Surrogate-model predictions

[ML-estimated HSE06 hybrid DFT] cubic indium(III) oxide, Mo_In–Ca_In center: pairing energy for neutral defects (> 0 is attractive) = 2.67 eV
[estimated HSE06 hybrid DFT] C-type scandia, Cl_O–Ba_Sc center (remark: shallow levels aren't counted): trap level E_t − E_v (0/1-) = 5.4 eV
[estimated HSE06 hybrid DFT] α-quartz silica, N_O–Be_Si center (remark: shallow levels aren't counted): trap level E_t − E_v (0/1-) = 3.15 eV
[ML-HSE06 hybrid DFT] HZO (No. 7), Sr_Hf–Cu_Zr center, atomically ordered alloy: pairing energy for Cu_Zr¹⁻ + Sr_Hf⁰ ⇌ (Cu_Zr-Sr_Hf)¹⁻ (> 0 is attractive) = 1.44 eV
[ML-predicted HSE06 hybrid DFT] MgO (Fm-3m), Na on Mg's site next to interstitial C (remark: shallow levels aren't counted): trap level E_t − E_v (0/1-) = 3.86 eV
[ML-estimated r2SCAN meta-GGA] carbon (No. 227), Zr interstitial migration, diamond-cubic, q = +2: migration barrier = 2.65 eV
[ML-predicted HSE06 hybrid DFT] h-boron nitride, Ni_i–F_i center: pairing energy for Fermi energy at mid-gap (> 0 is attractive) = 1.61 eV
[ML-HSE06 hybrid DFT] 2H-molybdenum disulphide, Cl_i–Na_Mo center: pairing energy for Na_Mo²⁻ + Cl_i⁰ ⇌ (Na_Mo-Cl_i)²⁻ (> 0 is attractive) = 1.88 eV
[ML-predicted HSE06 hybrid DFT] cadmium telluride, N_i–F_Te center: pairing energy for F_Te¹⁺ + N_i¹⁺ ⇌ (F_Te-N_i)²⁺ (> 0 is attractive) = 0.49 eV
[estimated HSE06 hybrid DFT] gallium antimonide, Ta_Ga–K_Ga center: pairing energy for K_Ga²⁻ + Ta_Ga⁰ ⇌ (K_Ga-Ta_Ga)²⁻ (> 0 is attractive) = 0.02 eV
[ML-estimated HSE06 hybrid DFT] zinc selenide, Zr_Zn–F_Se center: pairing energy for F_Se¹⁺ + Zr_Zn²⁺ ⇌ (F_Se-Zr_Zn)³⁺ (> 0 is attractive) = -0.47 eV
[surrogate HSE06 hybrid DFT] aluminum nitride, v_Al–Nb_Al center: pairing energy for Nb_Al²⁺ + v_Al¹⁻ ⇌ (Nb_Al-v_Al)¹⁺ (> 0 is attractive) = 2.1 eV